Estimates only: a machine-learned model predicted what each named method would give, and no value below is a calculation or measurement. Some random noise has been added.

The ML-estimated HSE result for the full dissociation energy (cost of separating the cluster into a vacancy and individual dopants, all neutral) of the vacancy-dopant cluster GeS3V in diamond cubic elemental silicon is 9.12 eV.
Checked the ML-estimated HSE neutral-interstitial binding energy for diamond-cubic Ge (Fd-3m) containing F at an interstitial site attached to a vacancy whose nearest neighbours include three C and got 2.4 eV.
Modelling the Au_Si–Ca_Si complex in silicon with ML-estimated HSE, one finds that the binding energy for neutral pair from neutral constituents (positive if bound) is about 1.6 eV.
The ML-estimated HSE data give the overall cluster binding energy (all species neutral, positive when more stable than the fully separated parts) for the BiSi2V cluster in germanium as about 1.9 eV.
For a Nb–vacancy defect pair (Nb_i–V_Ge) in zinc-blende Si0.5Ge0.5 (F-43m, chemically ordered alloy), ML-estimated HSE gives the complex binding energy for neutral defects (isolated defects minus complex) as 2.42 eV.
